Crystal & Space group & Functional & Hole mass [m_e] \\
\hline
C9H20N2O4 & Cmc21 & ML-r²SCAN+rVV10 & 10 \\
Rb6Tl3Tc3PbCl23 & Fm-3m & ML-r²SCAN+rVV10 & 3.0 \\
RbNa(BF4)2 & No. 148 & ML-r²SCAN & 28 \\
Cs2RbCd2Cl7 & No. 139 & ML-r²SCAN+rVV10 & 2.0 \\